# A fitted model's guesses (not simulated directly)

ML-r2SCAN gives Hf$_{2}$ZrSbAu$_{2}$Al$_{3}$ (Amm2) an ε$_{2}$ at 1.25 eV excluding the intraband (Drude) term of 31.0.